Machine-learning estimates, not calculations

crystal	space group	system	functional	remark	result
α-Al2O3	-	F on O's site next to interstitial Cu	ML-predicted HSE06	-	neutral binding energy 3.06 eV
c-In2O3	-	In on O's site next to Sr on In's site	ML-predicted HSE06	shallow levels aren't counted	ε(+2/0) − E_V 2.36 eV
fluorite CaF2	-	Ni_int(+1)	ML-predicted r2SCAN	-	activation energy for migration 1.69 eV
2H-WS2	P63/mmc	Ca on W's site next to a vacancy of W	ML-estimated HSE06	shallow levels aren't counted	-1/-2 charge-state transition energy above the VBM 0.75 eV
2H-WSe2	-	single Hf atom replacing W next to O on the Se sublattice	estimated HSE06	shallow levels aren't counted	ε(0/-1) above the valence band maximum 0.21 eV
bulk hexagonal BN	-	N_B-V_N complex	ML-HSE06	-	fixed-charge binding energy for N_B(+1) + v_N(+1) → N_B–v_N(+2) 0.36 eV
zircon, ZrSiO4	-	Ni on Si's site next to interstitial O	ML-predicted HSE06	-	complex binding energy, Ni_Si(+1) + O_i(+1) → Ni_Si–O_i(+2) 1.03 eV
CuAu-type InGaAs2	-	nearest-neighbor pair of a V_In vacancy and Y substituting for In, an ordered alloy	surrogate HSE06	-	binding energy (positive if they attract) (between neutral defects) 0.23 eV
wurtzite GaN	-	Mn on Ga's site next to interstitial Cl	ML-predicted HSE06	shallow levels aren't counted	thermodynamic +2/+1 level above the valence band 0.26 eV
wurtzite ZnO	-	Ba substituting for Zn and interstitial Cr side by side	ML-HSE06	-	binding energy for Ba_Zn(0) + Cr_i(0) → Ba_Zn–Cr_i(0) 0.07 eV
zinc-blende GaSb	-	Se in interstitial configuration carrying total charge 0	ML-predicted r2SCAN	-	rate-limiting migration barrier 0.87 eV
Cu2O	Pn-3m	S migration by the interstitial mechanism, cuprite, charge 0	ML-estimated r2SCAN	-	migration enthalpy 0.5 eV
c-Si	-	Si vacancy paired with interstitial Na	ML-estimated HSE06	-	defect-pair binding energy for v_Si(0) + Na_i(+1) → v_Si–Na_i(+1) 0.53 eV
beta-Si3N4	-	Y at a site normally held by Si immediately neighbouring Sr at a site normally held by Si	ML-HSE06	shallow levels aren't counted	transition level for -1/-2 relative to the VBM 2.25 eV
litharge-type SnO	-	I occupying one O site immediately neighbouring interstitial Fe	surrogate HSE06	-	binding energy, neutral complex from neutral partners 0.1 eV
rock-salt MgO	-	nearest-neighbour pair of the Al-on-Mg substitution and Cu at a site normally held by Mg	estimated HSE06	shallow levels aren't counted	(+2/+1) level measured from the valence band maximum 0.77 eV
bixbyite Y2O3	-	Hf_Y-Ni_i complex	ML-predicted HSE06	-	binding energy (positive if they attract) (Hf_Y(+1) + Ni_i(0) → Hf_Y–Ni_i(+1)) 0.25 eV
monoclinic ZrO2	P21/c	Ba_Zr-N_O complex	ML-HSE06	-	binding energy of the complex formed via Ba_Zr(-2) + N_O(+1) → Ba_Zr–N_O(-1) 1.52 eV
α-quartz SiO2	P3221	selenium atom occupying an oxygen site paired with zirconium replacing a silicon atom	surrogate HSE06	shallow levels aren't counted	+2/+1 transition level relative to the CBM (downward) 6.41 eV
wurtzite AlN	P63mc	In at a site normally held by Al paired with the Mn-on-Al substitution at nearest-neighbour distance	ML-HSE06	shallow levels aren't counted	thermodynamic charge transition level (0/-1) from the valence band 2.38 eV
InGaZnO4	P2/m	F_O-P_In complex, an ordered alloy	surrogate HSE06	shallow levels aren't counted	E_C − ε(+3/+1) 0.56 eV
cubic diamond (C)	-	Se on the C sublattice directly beside Si on the C sublattice	ML-HSE06	shallow levels aren't counted	+1/0 level relative to the VBM 3.26 eV
rutile SnO2	P42/mnm	S_O substitutional defect in the first coordination shell of a single Cl atom replacing O	ML-predicted HSE06	shallow levels aren't counted	E(+5/+3) − E_VBM 0.57 eV
monoclinic HfO2	-	first-neighbour pair formed by a single P atom replacing Hf and the Te_O substitutional defect	surrogate HSE06	-	binding energy (positive if they attract) (Fermi level at mid-gap) 2.03 eV
β-Ga2O3	-	one S atom in place of a host O atom and Ba substituting for Ga side by side	ML-estimated HSE06	-	binding energy of the pair in charge state +4 2.21 eV
2H-MoS2	P63/mmc	complex of substitutional La on the Mo site and the Be_i defect at nearest-neighbour separation	ML-predicted HSE06	shallow levels aren't counted	energy of the +1/0 transition above the valence band top 1.44 eV
HfSiO4	I41/amd	Lu on Hf's site next to Sb on Hf's site	ML-HSE06	-	binding energy (positive if they attract) (Lu_Hf(-1) + Sb_Hf(-1) → Lu_Hf–Sb_Hf(-2)) -0.21 eV
wurtzite BeO	-	nearest-neighbor pair of tantalum substituting for beryllium and germanium in place of one beryllium atom	surrogate HSE06	shallow levels aren't counted	distance of the +3/+1 level below the conduction band 5.43 eV
ZB GaAs	-	1NN complex of a single Be atom replacing Ga with one Sr atom in place of a host Ga atom	ML-predicted HSE06	shallow levels aren't counted	position of the 0/-1 level above the VBM 0.26 eV
Hf0.5Zr0.5O2 in hafnia's polar orthorhombic form, with Hf and Zr in alternate (001) planes	-	nearest-neighbour pair of the Zr monovacancy and a single Li atom replacing Hf	ML-predicted HSE06	shallow levels aren't counted	thermodynamic charge transition level (-2/-3) from the valence band 1.92 eV
3C-GaP	-	nearest-neighbour configuration of one C atom in place of a host P atom and one P atom in an interstitial position	ML-predicted HSE06	-	reaction energy gain for C_P(-1) + P_i(-1) → C_P–P_i(-2) 0.11 eV
SiGe, ordered as zinc blende (the real alloy is random)	-	Se at a site normally held by Si and Sn on the Ge sublattice on neighbouring sites	surrogate HSE06	-	binding energy of the +1 complex 0.2 eV